# Properties predicted by machine learning for real and hypothetical materials (not first-principles results)

Calculations on a CuMnInSe₃(111̄) slab (space group No. 8) (from the bulk band edges) with ML-HSE06 yield an E_vac − E_CBM of 4.4 eV. With ML-r2SCAN, we obtain for SrAg₂SiS₄ (space group No. 23) an E_bind of the hole polaron of 37 meV. Calculations on C₁₀H₈Cl₂CdI₂N₂ (space group No. 14) with ML-r2SCAN+rVV10 yield an E_coh with spin-orbit coupling of 4.6 eV/atom. Calculations on SrAu4In (space group F-43m) with ML-r2SCAN yield an average volume per atom of 21 Å³/atom. Calculations on β-HfNI with ML-r2SCAN yield a cohesive energy of 5.8 eV/atom. Calculations on ZnSe₂ (space group No. 205) with ML-r2SCAN yield an estimated hydrostatic deformation potential of the gap (dE_g/dlnV) of 0.1 eV. Calculations on IrAsTe (space group No. 2) with ML-r2SCAN+rVV10 yield a cohesive energy of 4.8 eV/atom. Calculations on La₁₀ZnTi₇O₃₀ (space group No. 143) with ML-r2SCAN shifted to the HSE06 gap yield a nc(589 nm) of 2.2.